Surrogate-model predictions

Task: estimate the ML-estimated r2SCAN+rVV10 result for YbHg(110) on an indium(001) substrate.
Answer: interfacial work of separation 1.6 J/m²